Properties predicted by machine learning:

Gd4O5 (space group I-4) by ML-r²SCAN+rVV10 -> ΔE<sub>f</sub> -3.41 eV per atom
potassium cobalt tin oxide K<sub>2</sub>CoSnO<sub>4</sub> (space group P-1) by ML-r2SCAN -> low-frequency dielectric constant 9.4
Hf<sub>2</sub>Ga/ZnO (0001) by ML-r²SCAN with HSE06 band edges (remark: this method failed a lab check) -> Schottky barrier to the conduction band -0.42 eV
strontium calcium aluminum arsenide SrCa<sub>2</sub>Al<sub>2</sub>As<sub>4</sub> (space group Pnma), (011) slab, from the bulk band edges by ML-HSE06 -> ionization energy 3.53 eV
Zr<sub>2</sub>In<sub>2</sub>GeAu (space group P-62m) by ML-r²SCAN+D4, from the Fermi surface -> average plasma frequency 2.80 eV
Y6CoNi2Pd3Rh4 (space group P-3m1) by ML-r2SCAN -> predicted E<sub>g</sub> 0.00 eV
ScIn<sub>3</sub>/ZnTe (110) by ML-r²SCAN with HSE06 band edges (remark: this method failed a lab check) -> Schottky barrier to the conduction band 0.93 eV
V<sub>3</sub>Ga<sub>2</sub>Cu<sub>4</sub>Mo<sub>3</sub>O<sub>18</sub> (space group C2/c) by ML-r²SCAN+U -> ΔE<sub>f</sub> -1.87 eV per atom
PdSi/AlSb (110) by ML-r2SCAN -> interface energy E<sub>int</sub> 0.44 J/m²
WOs3B8 (space group C2), W and B on each other's sites, charge: 0 by ML-r2SCAN -> defect formation energy E<sub>form</sub> of a closely spaced antisite pair 4.90 eV
Na<sub>3</sub>MgSn<sub>3</sub>RuAu<sub>6</sub> (space group P2) by ML-r2SCAN -> B<sub>0</sub> 70 GPa
potassium protactinium sulfide K<sub>5</sub>PaS<sub>5</sub> (space group C2/m) by ML-r²SCAN+rVV10 -> m<sub>h</sub>* 5.5 m_e
amorphous Al–Hf–Y–O–N (18.5 at.% Al, 14.9 at.% Hf, 5.9 at.% Y, 49.2 at.% O and 11.5 at.% N) by ML-r2SCAN (remark: a learned potential made the glass) -> zero-frequency dielectric constant 15.3
amorphous CuCoTa (atomic ratio Cu:Co:Ta = 53:32:15) by ML-r2SCAN (remark: a learned potential made the glass) -> density 10.79 g/cm^3
silver aluminum gallium sulfide Ag<sub>2</sub>AlGaS<sub>4</sub> (space group I-4), (102) slab by ML-r²SCAN+rVV10 -> γ<sub>surf</sub> 0.68 J/m²
strontium cadmium tin oxide Sr<sub>7</sub>Cd<sub>7</sub>Sn<sub>6</sub>O<sub>4</sub> (space group Cmmm) by ML-HSE06 -> predicted E<sub>g</sub> 0.00 eV